To the reader: each result here is what a machine-learned model estimates the named functional would give, not a calculation or measurement. Some random noise has been added.

As for the Ba(110)/anti-CdI2-type Ta2C(01-11) stack with a sheet density of 1.2e15 O atoms per cm² between the layers (remark: not checked against measurements), the work of separation (relaxed separated slabs minus the joined interface, per unit area, with the impurity on its preferred side) with surrogate r2SCAN comes out at about 3.1 J/m².
Property: defect-pair binding energy; system: the nearest-neighbour pair of Se on the P sublattice and F on the P sublattice in GaP (F-43m) (remark: all defects neutral); surrogate HSE06 value: about 0.2 eV.
With exchange and correlation described by surrogate r2SCAN, the segregation energy (energy change on moving the dopant from inside the semiconductor to its most stable interface site) for substitutional N sitting between the Cu3Se2 (relaxed from COD 9009856) film and the Si(110) surface (remark: an idealized interface) is about -3.1 eV.
For a cluster of one Bi and two Si substituted next to a vacancy in Ge (Fd-3m) (remark: all defects neutral), the total vacancy-dopant binding energy expected from surrogate HSE06 is 2.2 eV.
Our surrogate r2SCAN estimate of the work of separation after relaxation for Nb(110) on Zr-ended orthorhombic perovskite-type CaZrO3(010) with 10.1 atoms/nm² of B where the two meet (remark: not checked against measurements) is 1.53 J/m2.
The surrogate HSE06 data give the pairing energy (isolated neutral defects minus neutral pair, positive if bound) for a pair of adjacent defects in BN (P63/mmc) comprising Sb occupying one N site and a single Ni interstitial as about 1.1 eV.
Here the segregation energy (energy change on moving the dopant from inside the semiconductor to its most stable interface site) for the Sb_Si substitutional defect at the Si(001) face beneath a layer of YIn3 (remark: an idealized interface) is given by surrogate r2SCAN as about -1.63 eV.
Method: surrogate r2SCAN; property: interfacial dopant segregation energy; structure: B at an interstitial site where TaGe2 (CrSi2 type) meets Si(001) (remark: an idealized interface); value: -3.13 eV.
[surrogate HSE06] The neutral complex binding energy for ZnS with a vacancy on the Zn sublattice sitting right next to the Ti_Zn substitutional defect is 4.4 eV.
The surrogate HSE06 prediction for the pairwise binding energy of the Fe_Mo substitutional defect next to In substituting for Mo in MoS2 (P63/mmc) (remark: all defects neutral) is about 0.92 eV.
Next is the Mn interstitial trapped at a vacancy on the O sublattice in litharge-type SnO, where surrogate HSE06 puts the complex binding energy (sum of the two neutral formation energies minus that of the neutral pair) at 0.6 eV.
Property: pair dissociation energy (energy needed to split the neutral pair into isolated neutral defects); system: the 1NN complex of the Ag_i defect with the Ru_i defect in germanium; surrogate HSE06 value: 1.1 eV.
This section concerns the 1NN complex of an interstitial Co atom with one Fe atom in place of a host Si atom in SiGe, ordered as zinc blende (the real alloy is random) (remark: all defects neutral), whose binding energy in surrogate HSE06 is about 1.8 eV.
Surrogate HSE06 predicts the pairing energy (isolated neutral defects minus neutral pair, positive if bound) for the nearest-neighbour configuration of an extra Zr atom between lattice sites and the Au_i defect in SiC (F-43m) to be 3.3 eV.
[surrogate HSE06] The complex binding energy (sum of the two neutral formation energies minus that of the neutral pair) for a defect pair in Si with N at a site normally held by Si next to S at an interstitial site is 2.8 eV.
The surrogate HSE06 functional places the pair binding strength (energy by which the neutral pair lies below its separate neutral constituents) for substitutional Si on the O site next to interstitial B in Sc2O3 at 3.36 eV.
Within the surrogate HSE06 approximation, the binding energy (neutral pair relative to its separate neutral parts, positive if bound) for the nearest-neighbour configuration of the Co interstitial and Sb at a site normally held by Si in Si takes the value 0.7 eV.
For an interstitial Na atom and one H atom in an interstitial position in adjacent positions in the C (Fd-3m) lattice (remark: all defects neutral), the surrogate HSE06 pairwise binding energy is 3.3 eV.
